formula  theory  remark  V_t shift [V]
a-SiO2/(Ba,Tm)O_x/a-HfO2 (Ba:Tm = 50:50 in the interlayer)  ML-DFT (r2SCAN)  a learned potential made the glass; this method failed a lab check; the HfO2 is largely crystalline  -0.89
amorphous SiO2/HfO2 with a mixed-oxide dipole layer (50% La, 50% Zr, 10.9×10¹⁴ cations/cm²)  ML-DFT (r2SCAN)  a learned potential made the glass; this method failed a lab check; the HfO2 is largely crystalline  -0.40
a-SiO2/(Nb,Th)O_x/a-HfO2 (Nb:Th = 75:25 in the interlayer)  ML-DFT (r2SCAN)  a learned potential made the glass; this method failed a lab check; the HfO2 is largely crystalline  -0.20
a-SiO2/(Ba,Sn)O_x/a-HfO2 (Ba:Sn = 75:25 in the interlayer)  ML-DFT (r2SCAN)  a learned potential made the glass; this method failed a lab check; the HfO2 is largely crystalline  -1.10
amorphous SiO2/HfO2 with an oxide layer of 75% B and 25% Li  ML-DFT (r2SCAN)  a learned potential made the glass; this method failed a lab check; the HfO2 is largely crystalline  -0.58
amorphous SiO2/HfO2 gate stack with VO_x dipole layer  ML-DFT (r2SCAN)  a learned potential made the glass; this method failed a lab check; the HfO2 is largely crystalline  -0.23
amorphous SiO2/HfO2 with an oxide layer of 50% Lu and 50% Zr  ML-DFT (r2SCAN)  a learned potential made the glass; this method failed a lab check; the HfO2 is largely crystalline  -0.14
amorphous SiO2/HfO2 with an oxide layer of 75% Th and 25% Ti  ML-DFT (r2SCAN)  a learned potential made the glass; this method failed a lab check; the HfO2 is largely crystalline  -0.30
a-SiO2/(Na,U)O_x/a-HfO2 (Na:U = 50:50 in the interlayer)  ML-DFT (r2SCAN)  a learned potential made the glass; this method failed a lab check; the HfO2 is largely crystalline  -0.83
a-SiO2/(Ce,Sn)O_x/a-HfO2 (Ce:Sn = 75:25 in the interlayer)  ML-DFT (r2SCAN)  a learned potential made the glass; this method failed a lab check; the HfO2 is largely crystalline  -0.42
amorphous SiO2/HfO2 with an oxide layer of 75% P and 25% Ga  ML-DFT (r2SCAN)  a learned potential made the glass; this method failed a lab check; the HfO2 is largely crystalline  -0.30
a-SiO2/(Sr,Nd)O_x/a-HfO2 (Sr:Nd = 75:25 in the interlayer)  ML-DFT (r2SCAN)  a learned potential made the glass; this method failed a lab check; the HfO2 is largely crystalline  -1.04
a-SiO2/(Ca,Hg)O_x/a-HfO2 (Ca:Hg = 50:50 in the interlayer)  ML-DFT (r2SCAN)  a learned potential made the glass; this method failed a lab check; the HfO2 is largely crystalline  -0.91
a-SiO2/(Ce,Ge)O_x/a-HfO2 (Ce:Ge = 75:25 in the interlayer)  ML-DFT (r2SCAN)  a learned potential made the glass; this method failed a lab check; the HfO2 is largely crystalline  -0.47
amorphous SiO2/HfO2 with an oxide layer of 75% P and 25% Tc  ML-DFT (r2SCAN)  a learned potential made the glass; this method failed a lab check; the HfO2 is largely crystalline  -0.46
a-SiO2/(Ba,Yb)O_x/a-HfO2 (Ba:Yb = 75:25 in the interlayer)  ML-DFT (r2SCAN)  a learned potential made the glass; this method failed a lab check; the HfO2 is largely crystalline  -1.16
amorphous SiO2/HfO2 with an oxide layer of 50% Al and 50% Tl, at 10.9×10¹⁴ cations/cm²  ML-DFT (r2SCAN)  a learned potential made the glass; this method failed a lab check; the HfO2 is largely crystalline  -0.73
a-SiO2/(Ta,Tb)O_x/a-HfO2 (Ta:Tb = 75:25 in the interlayer)  ML-DFT (r2SCAN)  a learned potential made the glass; this method failed a lab check; the HfO2 is largely crystalline  -0.16
amorphous SiO2/HfO2 with an oxide layer of 75% Tl and 25% W  ML-DFT (r2SCAN)  a learned potential made the glass; this method failed a lab check; the HfO2 is largely crystalline  -0.98
a-SiO2/(Li,Dy)O_x/a-HfO2 (Li:Dy = 75:25 in the interlayer)  ML-DFT (r2SCAN)  a learned potential made the glass; this method failed a lab check; the HfO2 is largely crystalline  -0.76
a-SiO2/(Ba,Gd)O_x/a-HfO2 (Ba:Gd = 50:50 in the interlayer)  ML-DFT (r2SCAN)  a learned potential made the glass; this method failed a lab check; the HfO2 is largely crystalline  -0.97
a-SiO2/(Pr,V)O_x/a-HfO2 (Pr:V = 75:25 in the interlayer)  ML-DFT (r2SCAN)  a learned potential made the glass; this method failed a lab check; the HfO2 is largely crystalline  -0.46
a-SiO2/(Mg,Lu)O_x/a-HfO2 (Mg:Lu = 50:50 in the interlayer)  ML-DFT (r2SCAN)  a learned potential made the glass; this method failed a lab check; the HfO2 is largely crystalline  -0.28
amorphous SiO2/HfO2 with an oxide layer of 75% Sm and 25% Sr  ML-DFT (r2SCAN)  a learned potential made the glass; this method failed a lab check; the HfO2 is largely crystalline  -0.71